| Compound | Space group | System | Functional | Remark | Result |
|---|---|---|---|---|---|
| rhombohedral zinc hafnium oxide (Zn₂Hf₇O₁₆) | R3̄, No. 148 | Znᵢ migration, ion charge: 2, path: the easiest | ML-HSE06 on a learned potential's paths | - | migration barrier 1.11 eV |
| tetragonal Cu₂CdGeSe₄(103) on a zircon-type TaBO₄(110) substrate | - | - | ML-r²SCAN+rVV10 | this method failed a lab check | work of separation 0.49 J/m² |
| Li3Nb7O19 | P63/m | (11-20) surface, from the bulk band edges | ML-r2SCAN | - | ionization energy 7.44 eV |
| hexagonal SrSc₉Fe₅Ge₉B₂(101̄0) | P6₃mc, No. 186 | - | an ML model of the study of adsorption in HSE06+D4 (starting from r²SCAN's structures) | - | adsorption energy of H by HSE06+D4 -1.07 eV |
| orthorhombic MgB₄O₇(110) | Pmn2₁, No. 31 | from the bulk band edges | ML-HSE06 | - | ionization energy 8.39 eV |
| Mg2HfS4 | Cmmm | (201) surface | ML-r²SCAN+rVV10 | - | ionization energy 6.14 eV |
| Sr(111)–NbC(001) interface | - | - | ML-r²SCAN+rVV10 | this method failed a lab check | work of separation 1.42 J/m² |
| tetragonal copper magnesium zinc oxide (CuMg₃₀ZnO₃₂) | P4/mmm, No. 123 | - | ML-r2SCAN | - | estimated band gap 0.90 eV |
| amorphous lead titanium oxide (Ti/(Pb+Ti) = 0.47) | - | - | ML-r2SCAN | a learned potential made the glass | static dielectric constant 24.9 |
| tetragonal strontium tin molybdenum oxide (Sr₂SnMoO₆) | I4/m, No. 87 | - | ML-r²SCAN+U and HSE06 | - | static dielectric constant 20.0 |
| orthorhombic indium hydride (InH₃) | Pnnm, No. 58 | - | ML-r2SCAN | - | bulk modulus 20.0 GPa |
| La2Sb on Si(111), with segregated Ge | - | - | ML-r²SCAN with HSE06 band edges | this method failed a lab check | electron barrier 0.33 eV |
| In₀.₁₂₅Al₀.₈₇₅As₀.₃₇₅P₀.₆₂₅/AlAs₁₋ₓSbₓ (x = 0.0625) heterojunction, pseudomorphic on GaSb(110) | - | - | ML-HSE06 + SOC | this method failed a lab check | hole barrier from the first layer into the second -0.15 eV |
| Zr2(PO4)3 | Pbcn | - | ML-r2SCAN | - | estimated band gap 0.00 eV |
| hexagonal gadolinium copper gallium boride (GdCu₃GaB) | P6/mmm, No. 191 | (112̄2) slab | ML-r2SCAN | - | adsorption energy of CH3 by r2SCAN 0.05 eV |
| triclinic C₈H₆BCl₂As | P1̄, No. 2 | - | ML-r²SCAN+rVV10 | - | formation energy -0.13 eV per atom |